Estimated by a model fitted to DFT

diamond-cubic Ge, pair made of iron at an interstitial site and vanadium at an interstitial site by ML-HSE06 => complex binding energy (energy cost of separating the pair) for neutral defects 0.65 eV